# Learned estimates of DFT results for possibly hypothetical materials (not simulated directly)

formula; symmetry; case; functional; remark; result
Al3Lu5O15Rh2; Pmma, orthorhombic; -; ML-TASK; -; estimated band gap 2.0 eV
Ag5Ba2S6Y; C2/m, monoclinic; neutral vacant S site (Va(S)), S-rich chemical potentials; ML-r²SCAN+rVV10; -; formation energy 2.1 eV
melt-quenched amorphous Ge13Si35Te52; -; -; ML-r²SCAN with HSE06's shift; "a learned potential made the glass; this method failed a lab check"; estimated Tauc gap 1.0 eV
Al23V4; P63/mmc, hexagonal; Al–V exchange defect, charge: 0; ML-DFT (r2SCAN); -; energy to exchange two nearby atoms 1.4 eV
film of amorphous BePdO3 on 4H-SiC; -; -; ML-r²SCAN with hybrid band edges; "a learned potential made the glass; this method failed a lab check"; electron barrier -0.2 eV
VPt2/Ga2AsSb (001) interface; -; -; ML-DFT (r2SCAN); -; interface energy 0.6 J/m²
Nb2AlC/Ga2AsSb (001) interface; -; -; ML-DFT (r2SCAN); -; interface energy 0.5 J/m²
Li2O8P2W; P21/c, monoclinic; -; ML-r²SCAN+U; without LO-TO splitting; highest zone-center phonon 1205 cm⁻¹